| Crystal | Space group | Functional | Remark | Result |
|---|---|---|---|---|
| TaB$_2$(10$\bar{1}$1)/LaCuO$_2$(01$\bar{1}$2) Schottky contact | - | ML-r2SCAN+rVV10 with HSE06 band edges | this method failed a lab check | Φ$_{Bn}$ 1.5 eV |
| GdBi$_2$TiNbO$_9$ | P2$_1$, No. 4 | ML-HSEsol | without LO-TO splitting | ω$_{max}$(Γ) 873 cm⁻¹ |